ML-r2SCAN+rVV10 gives amorphous Si78Ba22 oxynitride with 72% N (remark: a learned potential made the glass) a mass density (ρ) of 3.65 g/cm3.
ML-r2SCAN+rVV10 with HSE06 band edges predicts that Li(110) on an YVO$_4$(100) (zircon type) substrate has a barrier height Φ$_{Bn}$ of 0.18 eV.
ML-r2SCAN+rVV10 predicts that trigonal PdNdCaBaClO$_4$ (P3) has a rigidity modulus of 40.0 GPa.
ML-HSE gives the (10-10) surface of CsCoCl3 (P63/mmc) (from the bulk band edges) a valence band maximum below the vacuum level of 6.54 eV.
ML-r2SCAN+rVV10 gives Zn4SiSb4P3 (P-62m) (remark: without LO-TO splitting) a highest Γ-point phonon frequency of 424 cm-1.
ML-r²SCAN predicts that K2SiO3 (Cmc21) has an isotopically pure average lattice thermal conductivity at 300 K (r2SCAN, BTE) of 1.94 W/(m·K).
ML-r2SCAN+rVV10 predicts that melt-quenched amorphous Si$_{20.2}$P$_{13.5}$O$_{51.1}$N$_{15.3}$ (remark: a learned potential made the glass) has a mass density (ρ) of 2.52 g/cm3.
ML-r²SCAN gives a crystalline PtN gate electrode on a-ZrO$_2$, interfacial oxygen 4.5 nm⁻² (remark: a learned potential made the glass) a rigid work of separation of 2.94 J/m².
ML-r2SCAN+rVV10 with HSE06 band edges gives W(110) on a ZrO$_2$(001) (baddeleyite structure) substrate a barrier height Φ$_{Bn}$ of 1.25 eV.
ML-r2SCAN with HSE06 band edges gives antisite N on the Ga sublattice ($\mathrm{N_{Ga}}$) in triclinic Ga$_{27}$As$_{26}$N (P1) (remark: further charges may be stable) a (+1/0) defect level above the top of the valence band of 0.25 eV.
an ML model of a dielectric-dependent hybrid + SOC gives PbSnO3/PbTi0.5Ge0.5O3 on KTa0.25Nb0.75O3(001) (remark: this method failed a lab check) a valence band step from PbTi$_{0.5}$Ge$_{0.5}$O$_3$ to PbSnO$_3$ of -0.48 eV.
ML-r²SCAN gives La2Hf2O5Se2 (C2) an ion-clamped dielectric constant of 5.43.
ML-HSE predicts that tetragonal Mn$_2$Np$_2$La$_2$S$_4$O$_{13}$ (I4/mmm) has an ion-clamped dielectric constant of 4.05.
ML-r2SCAN+rVV10 gives TiAl(101) on KTaO3(110) (cubic perovskite structure) (remark: this method failed a lab check) a work of separation of 1.64 J/m².
ML-r²SCAN predicts that a neutral O vacancy ($\mathrm{V_{O}}$) in cubic Gd$_2$O$_3$ (Ia-3) (O-rich limit) has an E$_f$ of 6.86 eV.
ML-r²SCAN gives orthorhombic ScCa$_3$Si$_{24}$ (Cmmm) a formation energy per atom of -0.08 eV atom⁻¹.